These calculated values have been blurred a little, so none is exact.

The approximate DFT-HSE06 prediction for the migration barrier (along [0 1 0]) of interstitial Na diffusion in θ-Al2O3 (charge state +1) is 0.4 eV.
The short answer is that the approximate DFT-HSE06 migration barrier (within the (0 0 1) plane) for interstitial Ta diffusion in rutile TiO2 (charge state +5) (remark: r2SCAN's barrier changed by -0.34 eV from the smaller supercell to the larger, so it may not be converged in the cell's size; In r2SCAN another form that isn't compact lies up to 0.2 eV below the one that the barrier counts from) is 1.47 eV.
The migration barrier (at least along [0 0 1]) obtained with approximate DFT-r2SCAN for As migration by the interstitial mechanism in GeO2 (P3121, α-quartz, charge -1) is 1.5 eV.
Property: migration barrier (in all three dimensions); system: interstitial Si diffusion in zinc-blende BAs (charge state 0); approximate DFT-HSE06 value: about 1.96 eV.
The value we adopt for the approximate DFT-HSE06 migration barrier (in all three dimensions) of interstitial N diffusion in cuprite Cu2O (charge state -1) (remark: At the lowest form the closed shell isn't the lowest electronic state; In HSE06 the form with 2 unpaired electrons is 0.26 eV lower, and its own barrier is 1.32 eV) is about 1.33 eV.
In approximate DFT-r2SCAN, the migration barrier (in all three dimensions) associated with interstitial S diffusion in GaSb (charge state 0) (remark: The final single points moved r2SCAN's barrier by -0.23 eV, so it depends on the k-points, or on which electronic state a run finds) is about 0.71 eV.
Approximate DFT-r2SCAN | Sn migration by the vacancy mechanism in CoSi2 (Fm-3m, fluorite-type, on Co's site, paired with a vacancy of Co) (remark: In r2SCAN the search met a form with two or more host atoms on other elements' sites, 1.5 eV under the path's top) | migration barrier (in all three dimensions) | about 2.93 eV
